Approximate values: calculated results with some random noise added.

For reference, the approximate r2SCAN upper bound on the migration barrier (in all three dimensions) for Ar migration by the interstitial mechanism in HfZrO4 (Pc, ordered ferroelectric, charge 0) (remark: r2SCAN's barrier changed by -0.35 eV from the smaller supercell to the larger, so it may not be converged in the cell's size) is about 3.1 eV.
The table lists the approximate HSE06 binding energy (positive if they attract) (Cd_Ga(-1) + Cd_Ga(-1) → Cd_Ga–Cd_Ga(-2)) for a substitutional Cd impurity at the Ga site neighboring a substitutional Cd impurity at the Ga site (CdGa–CdGa) in GaP as -0.36 eV.
For Hf on Zr's site next to Si on Zr's site in monoclinic ZrO2 (P21/c), the approximate r2SCAN binding energy (positive if they attract) (Hf_Zr(0) + Si_Zr(-1) → Hf_Zr–Si_Zr(-1)) is about 0.2 eV.
For the hole barrier from the first layer into the second for β-Ga2O3/β-Al0.75In0.25GaO3 on β-Ga2O3(001) (remark: this method failed a lab check: barrier for holes), the approximate dielectric-dependent hybrid + spin-orbit coupling value is about 0.01 eV.
Evaluating the transition level above valence band (-4/-5) for a substitutional La impurity at the Zr site neighboring a substitutional W impurity at the Hf site (LaZr–WHf) in HfZrO₄ (No. 7, an ordered alloy) (remark: some electrons of La_Zr–W_Hf(-4) may be the host's own; some electrons of La_Zr–W_Hf(-5) may be the host's own; La_Zr–W_Hf(-5) may not be converged) with approximate r2SCAN gives 5.1 eV.
Using approximate r2SCAN, we find that the migration barrier (in all three dimensions) for Crᵢ migration in GaSb (+1 charge state, unpaired electrons: 5) is about 0.14 eV.
Approximate HSE06 puts the segregation energy (from the interior of GaAs) for interstitial H at the Al₀.₅Ga₀.₅As/GaAs(001) interface (1.56×10¹⁴ per cm²) at 0.02 eV.
For the amorphous Ti₀.₅₀(Si,Ge)0.50 contact to Si₀.₅Ge₀.₅ with Ge replaced by P at film site 3 (neighbouring atoms 5 Ti, 1 Ge and 1 Si, sample 13), the approximate HSE06 + spin-orbit coupling shift of the electron barrier is -0.14 eV.
Going by approximate r2SCAN, the upper bound on the migration barrier (in all three dimensions) for Cᵢ migration in BN (No. 194, hexagonal, neutral, unpaired electrons: 2) should be 2.57 eV.
System: Ar migration by the interstitial mechanism in Si2N2O (Cmc21, orthorhombic, charge 0); functional: approximate HSE06; migration barrier (along [0 0 1]): about 1.2 eV.
As for sample 23 of the Si/amorphous Ti₀.₅₀Si₀.₅₀ junction with Si replaced by Sb at site 10 of the film (neighbour shell of 7 Ti and 1 Si), the segregation energy from the bulk with approximate r2SCAN (VASP, relaxed, spin orbit: False) comes out at -1.22 eV.
Question: For the InTe(111) (Fm-3m)/Bi₂Te₃(0001) (R-3m) interface (remark: this method failed a lab check: a barrier's change between two metals on one substrate), what is the electron barrier in approximate r2SCAN+rVV10 with HSE06 band edges? Answer: -0.81 eV.
With the approximate r2SCAN functional, the segregation energy per defect for a Σ27(115) copper grain boundary with sulfur replacing the host atom at the spacious site in a cell enlarged by a factor of 2 works out to about -0.7 eV.
For a substitutional Al impurity neighboring a substitutional Al impurity (AlC–AlC) in cubic diamond (C), the approximate HSE06 binding energy (positive if they attract) (Fermi level at the conduction band's bottom) is -4.0 eV.
For substitutional Pb on Ge or Si sites at the Si₀.₅Ge₀.₅/Ge(001) interface (1.55×10¹⁴ per cm²) (remark: the alloy is an ordered stand-in), we find the approximate HSE06 segregation energy (from the interior of Si0.5Ge0.5) to be -0.07 eV.
For a system consisting of sample 7 of the Si/amorphous Ti₀.₅₀Si₀.₅₀ junction with Si replaced by As at site 3 of the film (neighbour shell of 7 Ti and 1 Si), the approximate HSE06 + spin-orbit coupling shift of the electron barrier is 0.10 eV.
Approximate HSE06 predicts the transition level above valence band (+2/+1) for a substitutional N impurity at the O site neighboring the Al vacancy (NO–VAl) in theta-Al₂O₃ (remark: N_O–v_Al(+2) can rearrange into a lower defect; N_O–v_Al can rearrange into a lower defect) to be 1.6 eV.
The predicted segregation energy at the deepest site for Mo solute in Cu at 750 K, using approximate r2SCAN, is about -1.03 eV.
